Within ML-r²SCAN+rVV10 with HSE06 band edges, orthorhombic Co₂Si (100)/orthorhombic Si₂N₂O (100) (remark: this method failed a lab check) is found to have an n-type SBH of 4.15 eV.
Pm-3m CoGa(110) on P6/mmm Li3N(11-20) was studied in ML-r²SCAN+rVV10 with HSE06 band edges (remark: this method failed a lab check), where its n-type SBH equals 0.72 eV.
Within ML-r²SCAN+rVV10 with HSE06 band edges, TaN (101̄0) (P6̄m2)/zinc-blende BeTe (110) (remark: this method failed a lab check) is found to have an n-type SBH of 1.93 eV.
Within ML-r²SCAN+rVV10 with HSE06 band edges, fcc Rh (111)/orthorhombic Ca₂SnO₄ (010) (remark: this method failed a lab check) is found to have an n-type SBH of 1.54 eV.
Within ML-r²SCAN+rVV10 with HSE06 band edges, bcc Na (110)/cubic GaAs (111)A (remark: this method failed a lab check) is found to have an n-type SBH of 0.58 eV.
β-Mo₂N (001)/trigonal BaMg₂Bi₂ (0001) was studied in ML-r²SCAN+rVV10 with HSE06 band edges (remark: this method failed a lab check), where its n-type SBH equals 0.21 eV.
Within ML-r²SCAN+rVV10 with HSE06 band edges, hexagonal MoN (101̄0)/TiRhGe (110) (F4̄3m) (remark: this method failed a lab check) is found to have an n-type SBH of 0.62 eV.
Within ML-r²SCAN+rVV10 with HSE06 band edges, cubic YIr₂ (110)/rhombohedral Bi₂Te₃ (0001) (remark: this method failed a lab check) is found to have an n-type SBH of -0.44 eV.